Machine-learning estimates, not calculations

## hexagonal NbN(10-10)/CaTi2O4(010) interface
estimated r2SCAN+rVV10 results
work of separation W_sep: 2.4 J/m^2

## Co2FeAl(111)/LaSn3(100) interface
estimated r2SCAN+rVV10 results
work of separation W_sep: 3.3 J/m^2